Estimated by a model fitted to DFT

With ML-estimated HSE06 hybrid DFT, we obtain for a substitutional lithium impurity at the aluminum site complexed with vanadium at an interstitial site in α-aluminum oxide (remark: shallow levels aren't counted) a donor level (1+/0) above Ev of 3.2 eV. Calculations on Mo on W's site next to Sb on W's site in 2H-WSe2 (space group P63/mmc) with surrogate HSE06 hybrid DFT yield an association energy (neutral pair from neutral constituents, positive if bound) of -0.09 eV. Calculations on interstitial C next to interstitial vanadium (V, which isn't a vacancy) in rutile SnO2 (space group P42/mnm) with ML-estimated HSE06 hybrid DFT (remark: shallow levels aren't counted) yield a triple donor level (3+/2+) above Ev of 1.78 eV. Calculations on the Fe_Al–Ti_Al center in aluminum nitride with surrogate HSE06 hybrid DFT (remark: shallow levels aren't counted) yield a donor level (1+/0) above Ev of 2.6 eV.